Estimates, from a fitted model

Each compound, then its ML-estimated thermal conductivity [W/(m K)]
Na₈SiO₆ 2.55
LaInS₃ (Pna2₁, #33) 1.12
KNd(MoO₄)₂ 2.65
CeAgAsO 1.58
Si₇Pb 11.1
Lu2MgRu2S8 2.16
Ca2.958Mn0.003Fe0.0792B0.0198Al1.94Si3O12 7.0
Zr₃FeSe₆ 1.34
SrZn₄Sb₁₂ 1.30
Zn0.92Mg0.08P 2.61
TiWO5 3.05
CdSnAsP 4.52
AlO2Ta 20.5
MnP₃S₆ 3.57
Zn₀.₆₅Be₀.₃₅Se 5.7
As₆Be₃ReSi₂ 9.4